Task: estimate the ML-r2SCAN+rVV10 result for Bi$_{2}$EuCa$_{5}$Ba$_{2}$P$_{4}$ in C222$_{1}$.
Answer: gap slope with pressure -19 meV/GPa

Q: What does ML-r2SCAN give for Cu$_{8}$Mg$_{3}$Hf$_{2}$K$_{3}$P$_{9}$O$_{35}$ in P$\bar{6}$c2?
A: The gap slope with pressure is 5 meV/GPa.